Machine-learning estimates, not calculations

monoclinic ZrO2 (P21/c), N–P complex (N_O–P_Zr)
functional: ML-DFT-HSE06
complex binding energy (energy released on pairing) for N_O^•• + P_Zr^• → (N_O–P_Zr)^•••: 1.24 eV

ordered crystalline InGaZnO4 (P2/m), Co diffusing interstitially, charge state +1
functional: ML-DFT-r2SCAN
migration barrier: 0.5 eV

monoclinic HfO2 (P21/c), Cd–Be complex (Cd_Hf–Be_i)
functional: surrogate DFT-HSE06
complex binding energy (energy released on pairing) for n-type limit, EF = Ec: 0.16 eV

beta-Ga2O3 (C2/m), La–Mo complex (La_Ga–Mo_Ga)
functional: surrogate DFT-HSE06
complex binding energy (energy released on pairing) for n-type limit, EF = Ec: 0.09 eV

4H-SiC, C–Pt complex (C_Si–Pt_Si)
functional: ML-estimated DFT-HSE06
complex binding energy (energy released on pairing) for EF = Ev + Eg/2: 0.34 eV

diamond cubic Si (Fd-3m), Ag on Si's site next to Sn on Si's site
functional: ML-DFT-HSE06
remark: shallow levels aren't counted
(−/0) level relative to the valence band maximum: 0.77 eV

rutile SnO2 (P42/mnm), Lu on Sn's site next to Mg on Sn's site
functional: ML-estimated DFT-HSE06
complex binding energy (energy released on pairing) for p-type limit, EF = Ev: 1.08 eV

zinc blende GaP, vacancy–Fe complex (V_Ga–Fe_i)
functional: estimated DFT-HSE06
remark: shallow levels aren't counted
(0/+) level's depth below the conduction band minimum: 2.16 eV

MoS2 (P63/mmc), W migration by the interstitial mechanism, bulk 2H, charge 0
functional: ML-estimated DFT-r2SCAN
migration barrier: 1.5 eV

low quartz (SiO2), As–C complex (As_O–C_Si)
functional: estimated DFT-HSE06
remark: shallow levels aren't counted
(0/+) level relative to the valence band maximum: 3.37 eV

BN (F-43m), Be on B's site next to Ti on B's site
functional: ML-estimated DFT-HSE06
complex binding energy (energy released on pairing) for p-type limit, EF = Ev: 0.86 eV

α-SnO (P4/nmm), Al on Sn's site next to interstitial F
functional: surrogate DFT-HSE06
remark: shallow levels aren't counted
(−/0) level relative to the valence band maximum: 0.56 eV

zircon-type HfSiO4, Co–Na complex (Co_i–Na_i)
functional: estimated DFT-HSE06
complex binding energy (energy released on pairing) for Co_i^•• + Na_i^• → (Co_i–Na_i)^•••: -0.64 eV

hexagonal La2O3 (P-3m1), diffusion of La-site Cd via La vacancies, charge state -3
functional: ML-predicted DFT-HSE06
migration barrier: 1.58 eV

zinc blende Si0.5Ge0.5, Br–P complex (Br_Si–P_Si), ordered alloy phase
functional: surrogate DFT-HSE06
remark: shallow levels aren't counted
(+/2+) level's depth below the conduction band minimum: 0.57 eV

zinc blende GaAs, Ca–W complex (Ca_Ga–W_Ga)
functional: ML-predicted DFT-HSE06
complex binding energy (energy released on pairing) for Ca_Ga′ + W_Ga^•• → (Ca_Ga–W_Ga)^•: 0.62 eV

wurtzite ZnO (P63mc), Nb–Co complex (Nb_Zn–Co_i)
functional: surrogate DFT-HSE06
remark: shallow levels aren't counted
(2+/3+) level relative to the valence band maximum: 1.46 eV

α-CaF2, Sb–Si complex (Sb_Ca–Si_Ca)
functional: estimated DFT-HSE06
complex binding energy (energy released on pairing) for Sb_Ca′ + Si_Ca^× → (Sb_Ca–Si_Ca)′: 1.5 eV

wurtzite GaN (P63mc), interstitial C next to interstitial K
functional: ML-predicted DFT-HSE06
complex binding energy (energy released on pairing) for neutral defects: 1.33 eV

rhombohedral YOF (R-3m), diffusion of Y-site W via Y vacancies, charge state 0
functional: surrogate DFT-HSE06
migration barrier: 3.5 eV

ordered Hf0.5Zr0.5O2 (Pc), S–H complex (S_O–H_i), ordered alloy phase
functional: surrogate DFT-HSE06
remark: shallow levels aren't counted
(−/+) level relative to the valence band maximum: 3.93 eV

diamond-cubic Ge, Be–Cr complex (Be_i–Cr_i)
functional: ML-DFT-HSE06
complex binding energy (energy released on pairing) for Be_i^× + Cr_i^• → (Be_i–Cr_i)^•: 0.98 eV

zinc blende CdTe, Na–Li complex (Na_Cd–Li_i)
functional: estimated DFT-HSE06
complex binding energy (energy released on pairing) for Na_Cd′ + Li_i^• → (Na_Cd–Li_i)^×: 0.46 eV

bixbyite In2O3, Li–N complex (Li_In–N_O)
functional: ML-predicted DFT-HSE06
complex binding energy (energy released on pairing) for Li_In^× + N_O^•••• → (Li_In–N_O)^••••: 4.08 eV